Q: What does ML-r2SCAN+rVV10 give for two-layer Ta2O5 (remark: this method failed a lab check)?
A: The reversible work of separation per unit interface area is 0.434 J m-2.

Task: estimate the ML-r2SCAN+rVV10 result for two-layer GeP2Te6 (remark: this method failed a lab check).
Answer: reversible work of separation per unit interface area 0.315 J m-2

Q: What does ML-r2SCAN+rVV10 give for bilayer W3IrS8 (remark: this method failed a lab check)?
A: The reversible work of separation per unit interface area is 0.364 J m-2.

Task: estimate the ML-r2SCAN+rVV10 result for two-layer Nb3TeCl7 (remark: this method failed a lab check).
Answer: reversible work of separation per unit interface area 0.235 J m-2

Q: What does ML-r2SCAN+rVV10 give for two-layer Sb2S2O (remark: this method failed a lab check)?
A: The reversible work of separation per unit interface area is 0.352 J m-2.

Task: estimate the ML-r2SCAN+rVV10 result for two-layer CoNiSe4 (remark: this method failed a lab check).
Answer: reversible work of separation per unit interface area 0.686 J m-2

Task: estimate the ML-r2SCAN+rVV10 result for bilayer BaAs2F12 (remark: this method failed a lab check).
Answer: reversible work of separation per unit interface area 0.232 J m-2

Task: estimate the ML-r2SCAN+rVV10 result for two-layer FeS (remark: this method failed a lab check).
Answer: reversible work of separation per unit interface area 0.329 J m-2

Task: estimate the ML-r2SCAN+rVV10 result for two-layer Nb2NiSe6 (remark: this method failed a lab check).
Answer: reversible work of separation per unit interface area 0.347 J m-2

Q: What does ML-r2SCAN+rVV10 give for bilayer MnPS3 (remark: this method failed a lab check)?
A: The reversible work of separation per unit interface area is 0.247 J m-2.

Q: What does ML-r2SCAN+rVV10 give for two-layer SnGa2S4 (remark: this method failed a lab check)?
A: The reversible work of separation per unit interface area is 0.331 J m-2.

Q: What does ML-r2SCAN+rVV10 give for two-layer InSiTe3 (remark: this method failed a lab check)?
A: The reversible work of separation per unit interface area is 0.260 J m-2.

Q: What does ML-r2SCAN+rVV10 give for two-layer Pt2SbS2 (remark: this method failed a lab check)?
A: The reversible work of separation per unit interface area is 0.545 J m-2.

Task: estimate the ML-r2SCAN+rVV10 result for two-layer GaGeSe (remark: this method failed a lab check).
Answer: reversible work of separation per unit interface area 0.251 J m-2

Q: What does ML-r2SCAN+rVV10 give for bilayer CrI (remark: this method failed a lab check)?
A: The reversible work of separation per unit interface area is 0.249 J m-2.

Task: estimate the ML-r2SCAN+rVV10 result for two-layer Ag2As4Se3Cl2 (remark: this method failed a lab check).
Answer: reversible work of separation per unit interface area 0.323 J m-2

Task: estimate the ML-r2SCAN+rVV10 result for two-layer VFe2Te3 (remark: this method failed a lab check).
Answer: reversible work of separation per unit interface area 0.329 J m-2

Q: What does ML-r2SCAN+rVV10 give for two-layer NbGeSn3 (remark: this method failed a lab check)?
A: The reversible work of separation per unit interface area is 0.405 J m-2.

Q: What does ML-r2SCAN+rVV10 give for two-layer BiSeI (remark: this method failed a lab check)?
A: The reversible work of separation per unit interface area is 0.235 J m-2.

Task: estimate the ML-r2SCAN+rVV10 result for two-layer TiTaTe4 (remark: this method failed a lab check).
Answer: reversible work of separation per unit interface area 0.362 J m-2

Q: What does ML-r2SCAN+rVV10 give for two-layer NbF4 (remark: this method failed a lab check)?
A: The reversible work of separation per unit interface area is 0.428 J m-2.

Task: estimate the ML-r2SCAN+rVV10 result for two-layer MnNi2TeSe (remark: this method failed a lab check).
Answer: reversible work of separation per unit interface area 0.419 J m-2

Task: estimate the ML-r2SCAN+rVV10 result for two-layer NiPS3 (remark: this method failed a lab check).
Answer: reversible work of separation per unit interface area 0.276 J m-2

Q: What does ML-r2SCAN+rVV10 give for two-layer Ni2SbTe2 (remark: this method failed a lab check)?
A: The reversible work of separation per unit interface area is 0.423 J m-2.

Task: estimate the ML-r2SCAN+rVV10 result for two-layer ZrNbS4 (remark: this method failed a lab check).
Answer: reversible work of separation per unit interface area 0.328 J m-2

Q: What does ML-r2SCAN+rVV10 give for two-layer HgCdAsBr (remark: this method failed a lab check)?
A: The reversible work of separation per unit interface area is 0.356 J m-2.

Q: What does ML-r2SCAN+rVV10 give for bilayer GeBi2Te4 (remark: this method failed a lab check)?
A: The reversible work of separation per unit interface area is 0.314 J m-2.

Q: What does ML-r2SCAN+rVV10 give for two-layer MoCl4 (remark: this method failed a lab check)?
A: The reversible work of separation per unit interface area is 0.200 J m-2.

Task: estimate the ML-r2SCAN+rVV10 result for two-layer Ti2PS2 (remark: this method failed a lab check).
Answer: reversible work of separation per unit interface area 0.371 J m-2

Task: estimate the ML-r2SCAN+rVV10 result for bilayer LuBr(OH)2 (remark: this method failed a lab check).
Answer: reversible work of separation per unit interface area 0.747 J m-2

Q: What does ML-r2SCAN+rVV10 give for bilayer Sn3Te4 (remark: this method failed a lab check)?
A: The reversible work of separation per unit interface area is 0.359 J m-2.

Q: What does ML-r2SCAN+rVV10 give for the black phosphorus bilayer (remark: this method failed a lab check)?
A: The reversible work of separation per unit interface area is 0.374 J m-2.